Estimated by a model fitted to DFT

Within ML-HSE06 hybrid DFT, a defect pair of chlorine replacing carbon and a copper interstitial in 4H-CSi (remark: shallow levels aren't counted) is found to have a transition level above valence band (+1/0) of 2.48 eV.